# Learned estimates of DFT results for possibly hypothetical materials (not first-principles results)

Compound & Space group & Functional & λ × ρ$_0$ [×10⁻¹⁶ Ω m²] \\
\hline
NbZnSi (niobium zinc silicide) & #129 & ML-DFT (r2SCAN) & 15.6 \\